Ag2PbPuBr8 (space group P2/m) by ML-r2SCAN+rVV10 => DOS effective mass m*_DOS (holes) 2.46 m_e
Cs2PuCl6 (space group P-3m1) by ML-r2SCAN+U+rVV10 => DOS effective mass m*_DOS (holes) 6.3 m_e
RbAgGeF6 (space group P312) by ML-r2SCAN => DOS effective mass m*_DOS (holes) 43 m_e
LaBrCl2 (space group P21/m) by ML-r2SCAN+rVV10 => DOS effective mass m*_DOS (holes) 2.82 m_e
Ca3Mg3As2N2 (space group P1) by ML-r2SCAN+rVV10 => DOS effective mass m*_DOS (holes) 1.02 m_e
V2Fe2Mo2O11 (space group P-1) by ML-r2SCAN => DOS effective mass m*_DOS (holes) 7.2 m_e
NaAc3Mn3Ag2O12 (space group P1) by ML-r2SCAN+U => DOS effective mass m*_DOS (holes) 2.69 m_e
C3H7MnBrO7 (space group P212121) by ML-r2SCAN+U+rVV10 => DOS effective mass m*_DOS (holes) 16.4 m_e
LiAgAs2H16C6Cl4 (space group I-4) by ML-r2SCAN+rVV10 => DOS effective mass m*_DOS (holes) 11.7 m_e
CaTiSiO5 (space group P1) by ML-r2SCAN => DOS effective mass m*_DOS (holes) 7.9 m_e
KAgGaF6 (space group C2) by ML-r2SCAN => DOS effective mass m*_DOS (holes) 12.9 m_e
In3CrF6 (space group Fm-3m) by ML-r2SCAN => DOS effective mass m*_DOS (holes) 4.6 m_e
LaBiO2Se (space group F-43m) by ML-r2SCAN => DOS effective mass m*_DOS (holes) 6.2 m_e
MgAg2Te2 (space group P-1) by ML-r2SCAN+rVV10 => DOS effective mass m*_DOS (holes) 1.24 m_e
AgAlP2Se6 (space group R3) by ML-r2SCAN+rVV10 => DOS effective mass m*_DOS (holes) 4.4 m_e
KMn(SeO4)2 (space group R-3) by ML-r2SCAN => DOS effective mass m*_DOS (holes) 10.1 m_e